# Estimates from a network trained on simulations for real and hypothetical materials

ML-r2SCAN gives hexagonal intermetallic Ti<sub>3</sub>Lu (space group No. 194) an estimated electronic band gap of 0.00 eV. ML-r2SCAN gives Ca2LaNbO6 (space group P-1) an estimated electronic band gap of 3.86 eV.